Estimates, from a fitted model

Columns: ML-estimated electrical resistivity [μΩ cm]; ML-estimated volume per atom [Å³]; ML-estimated bulk modulus [GPa]
Zr2B3 = 18.8 11.44 213
Cu2Hf4O = 122 16.08 165
DySi2Ru3 = 63 15.49 192
EuBGe = 196 18.84 71
YNGe2 = 57 17.30 107
CeMn4 = 193 16.40 83
CuP = 34.6 15.09 99
Co4EuP12 = 247 14.42 147
TlTa2C = 36.1 15.73 188
Co3Ho2Si5 = 87 14.73 148
Ru0.04Ir0.96Te2 = 168 23.5 93
Re3CrAs8 = 274 16.75 160
BaRh2Ge2 = 35.2 20.8 67
CuTaTe5 (Cmcm, no. 63) = 63 28.4 32.8
Ni7Sm2B3 = 40.9 12.19 161
Y3Ge4Au4 = 73 19.63 108
Co3Mg13 = 35.3 19.60 55
Ge2Pd (Fm-3m, no. 225) = 32.5 17.13 113
Ni2Al9Sr = 17.0 17.80 82
Ir2CuO6 = 74 10.56 231
HfAsSe = 240 19.76 111
CoZnGe = 26.5 13.86 124
OSb2 = 72 22.1 52
Al2FeSc3C = 92 16.25 112